Neural-network predictions (not calculations):

Crystal  Space group  Case  Method  Remark  Result
80TiO2·13.3SiO2·2.6Nb2O5·4.1SrO glass  -  -  ML-r2SCAN with HSE06's shift  a learned potential made the glass; this method failed a lab check  predicted Tauc optical gap 4.1 eV
a-ZrO2 with a Mg3Sn metal gate  -  -  ML-r²SCAN  a learned potential made the glass  work per unit area to separate the interface without relaxation 1.9 J m⁻²
Ba3RhN3  P6_3/m, no. 176  -  ML-r²SCAN  -  shear modulus of elasticity 23 GPa
KAsClF3  P-1, no. 2  temp. 300 K  ML-r²SCAN  -  isotopically pure lattice thermal conductivity 0.7 W/(m K)
bismuth-II  -  dilute Ca solute  ML-r2SCAN+rVV10  -  dissolution energy from the elemental solute -1.4 eV
amorphous Sb39Te61  -  -  ML-r2SCAN+D3  a learned potential made the glass  energy of formation 0.0 eV atom⁻¹
NdTe(100) on top of hexagonal GaN(11-20)  -  -  ML-r2SCAN+rVV10  this method failed a lab check  work of interfacial separation 1.3 J m⁻²
W5Si3/CdS(0001)  -  -  ML-r2SCAN with HSE06 band edges  this method failed a lab check  electron Schottky barrier 0.1 eV